Surrogate-model predictions

According to ML-r²SCAN+rVV10, W(110) (Im-3m) on AgCu2PS4(010) (Pmn21) (remark: this method failed a lab check: work of separation) has an ideal work of separation (W_sep) of 2.5 J/m^2.
According to ML-r²SCAN+rVV10, Re(0001) (P63/mmc) on FeSe2(001) (Pnnm) (remark: this method failed a lab check: work of separation) has an ideal work of separation (W_sep) of 3.3 J/m^2.
At the ML-r²SCAN+rVV10 level, LaYO3(110) (Pnma) on Mg2GeO4(111) (Fd-3m) shows an ideal work of separation (W_sep) of 2.6 J/m^2.
According to ML-r²SCAN+rVV10, Pb(111) (Fm-3m) on CoGe(100) (C2/m) has an ideal work of separation (W_sep) of 1.6 J/m^2.
At the ML-r²SCAN+rVV10 level, R-3 Zn2SiO4(11-20) on I-43d Bi4Si3O12(110) shows an ideal work of separation (W_sep) of 1.2 J/m^2.
According to ML-r²SCAN+rVV10, Pt(111) (Fm-3m) on As2S3(010) (P21/c) (remark: this method failed a lab check: work of separation) has an ideal work of separation (W_sep) of 1.3 J/m^2.
According to ML-r²SCAN+rVV10, TaS2(0001) (P63/mmc) on Ru2B3(10-10) (P63/mmc) has an ideal work of separation (W_sep) of 2 J/m^2.
At the ML-r²SCAN+rVV10 level, FePt(101) (P4/mmm) on TaB2(10-11) (P6/mmm) shows an ideal work of separation (W_sep) of 3.4 J/m^2.
According to ML-r²SCAN+rVV10, SrGa4(112) (I4/mmm) on Mo2N(001) (I41/amd) has an ideal work of separation (W_sep) of 2.6 J/m^2.
At the ML-r²SCAN+rVV10 level, AuSn(10-11) (P63/mmc) on Co(0001) (P63/mmc) shows an ideal work of separation (W_sep) of 2.8 J/m^2.
According to ML-r²SCAN+rVV10, Ca(111) on Hf-ended SrHfO3(010) (orthorhombic perovskite structure) (remark: this method failed a lab check: a work of adhesion's change between two substrates) has a separation work of 1.3 J/m^2.
According to ML-r²SCAN+rVV10, Os(10-11) (P63/mmc) on ScAl3N4(010) (Cm) [wurtzite (11-20)] (remark: this method failed a lab check: work of separation) has an ideal work of separation (W_sep) of 2.7 J/m^2.
At the ML-r²SCAN+rVV10 level, Ba2BiSbO6(0001) (R-3) on 4H SiC(10-10) shows an ideal work of separation (W_sep) of 2.1 J/m^2.
At the ML-r²SCAN+rVV10 level, Pmmn RuB2(110) on I4/mmm Pt2Si(112) shows an ideal work of separation (W_sep) of 3.4 J/m^2.
According to ML-r²SCAN+rVV10, MgF2(110) (P42/mnm) on DyNiSb(110) (F-43m) has an ideal work of separation (W_sep) of 1 J/m^2.
According to ML-r²SCAN+rVV10, BiCuS2(001) (Pnma) on AcOBr(001) (P4/nmm) has an ideal work of separation (W_sep) of 0.3 J/m^2.